formula & space group & case & theory & remark & result \\
\hline
K$_4$PmSm$_3$Te$_8$ & R$\bar{3}$ & - & ML-HSE & - & high-frequency relative permittivity 5.9 \\
FeRbCuAl & I-4m2 & - & ML-r²SCAN & - & bulk modulus 27 GPa \\
Zn$_2$TaN$_3$ & Cmc2$_1$ & $\mathrm{Fe_{Zn}}$ & ML-r²SCAN with HSE06 band edges & further charges may be stable & (−/0) CTL above the VBM 3.2 eV \\
C17H17NO4Cu & C2 & - & ML-r²SCAN+rVV10 & - & effective mass of holes 16 mₑ \\
MnFe$_4$NiAl$_4$ & R3m & - & ML-r²SCAN & - & Drude plasma frequency 3.8 eV \\
TlSnPtSe$_3$SO$_3$ & R$\bar{3}$m & T = 300 K & ML-r²SCAN+rVV10 & - & phonon thermal conductivity of the isotopically pure crystal 1.3 W/m·K \\
glassy Ti$_{0.8}$Te$_{0.11}$La$_{0.05}$Ta$_{0.04}$O$_2$ & - & - & ML-r²SCAN+rVV10 & a learned potential made the glass & elastic modulus (E) 105 GPa \\
V4Ga3Mg2 & C2/m & - & ML-r²SCAN & - & estimated band gap 0.0 eV \\
Hf3Ag12Si & P4/mmm & - & ML-r²SCAN & - & E$_{form}$ 0.0 eV per atom \\
C8H22CeBr3O3 & P1 & - & ML-HSE & - & estimated band gap 4.5 eV \\
interface of β-In$_{0.5}$Al$_{0.5}$GaO$_3$ with β-Ga$_2$O$_3$ on β-Al$_{1.5}$In$_{0.5}$O$_3$($\bar{2}$01) & - & - & an ML model of a dielectric-dependent hybrid+SOC & this method failed a lab check & electron barrier from β-Al$_{0.5}$In$_{0.5}$GaO$_3$ into β-Ga$_2$O$_3$ -0.1 eV \\
cubic GaAs(100)/cubic Gd$_2$Ti$_2$O$_7$(100) heterointerface & - & - & ML-r²SCAN+rVV10 with HSE06 band edges & 4f levels left out & hole barrier from GaAs into Gd$_2$Ti$_2$O$_7$ 3.6 eV \\
KYTe$_2$ & R$\bar{3}$m & - & ML-r²SCAN+rVV10 and PBEsol & - & high-frequency relative permittivity 6.5 \\
GaTeBr & Cmc2$_1$ & - & ML-r²SCAN and r²SCAN+rVV10 & - & ε$_s$ 8 \\
CdPtAsO$_6$ (10$\bar{1}$2) & P$\bar{3}$1c & - & ML-r²SCAN & - & work function φ 6.7 eV \\
Pd3Ag & Pm-3m & (221) surface & ML-r²SCAN+rVV10 & - & γ$_{surf}$ 1.8 J m⁻² \\
amorphous Lu0.6Ti0.4O1.7 on 4H-SiC & - & - & ML-r²SCAN with hybrid band edges & a learned potential made the glass; this method failed a lab check & conduction-band offset ΔE$_c$ (Lu$_{0.6}$Ti$_{0.4}$O$_{1.7}$ minus 4H-SiC) 0.0 eV \\
Tl$_3$SbTe$_4$ & P$\bar{1}$ & - & ML-r²SCAN and r²SCAN+rVV10 & - & ε$_s$ 38 \\
glassy Si$_{0.5}$Sc$_{0.4}$Al$_{0.1}$O$_{1.75}$ & - & - & an ML model of a learned potential & - & mass per unit volume 2.8 g cm⁻³ \\
tetragonal TaMoN(001) contact to hexagonal GaN(11$\bar{2}$0) & - & - & ML-r²SCAN+rVV10 with HSE06 band edges & this method failed a lab check & n-type SBH 0.9 eV \\
Hf$_2$PdO$_5$ & Pca2$_1$ & - & ML-r²SCAN+U & - & estimated band gap 1.3 eV \\
Rh(110)/single-layer PtSe$_2$ & - & - & ML-r²SCAN+rVV10 with HSE06 band edges & this method failed a lab check & n-type SBH 1.1 eV \\
LiZrCoSn & F$\bar{4}$3m & $\mathrm{Pt_{Li}}$ & ML-HSE & further charges may be stable & (0/+) CTL above the VBM 1.0 eV \\
Cu$_2$MoRuW$_2$Cl$_6$O$_9$ (001) & P2$_1$ & from the bulk band edges & ML-HSE & - & ionization energy 7.2 eV \\
Mo3Ir3Pt & P63/m & - & ML-r²SCAN+rVV10 & - & estimated band gap 0.0 eV \\
Cu2Al2Se3S & C2 & Si on Al's site, in the growth that favours it most & ML-r²SCAN with HSE06 band edges & further charges may be stable & energy of defect formation with the Fermi level at the gap centre 1.0 eV \\
Rb2AuGaH6 & Cm & Mg on Rb's site & ML-HSE & further charges may be stable & (−/0) CTL above the VBM 3.5 eV \\
ScNiGa$_3$ & Pnma & - & ML-r²SCAN & - & bulk modulus 108 GPa \\
Al0.1875Ga0.8125As0.5625Sb0.4375/Al0.8125Ga0.1875As0.875P0.125 on AlP(001) & - & - & ML-HSE06+SOC & this method failed a lab check & electron barrier from Al$_{0.1875}$Ga$_{0.8125}$As$_{0.5625}$Sb$_{0.4375}$ into Al$_{0.8125}$Ga$_{0.1875}$As$_{0.875}$P$_{0.125}$ -0.2 eV \\
amorphous Hf76La14Mg10 oxynitride with 17% N & - & - & ML-r²SCAN+rVV10 & a learned potential made the glass & elastic modulus (E) 136 GPa \\
PdAg$_{40}$Au$_{15}$ (11$\bar{2}$2) & P3m1 & - & ML-r²SCAN & - & γ$_{surf}$ 1.0 J m⁻² \\
tetragonal ZrO$_2$(100) deposited on orthorhombic Sr$_3$GeO(100) & - & - & ML-r²SCAN+rVV10 & this method failed a lab check & ideal work of separation 1.3 J m⁻² \\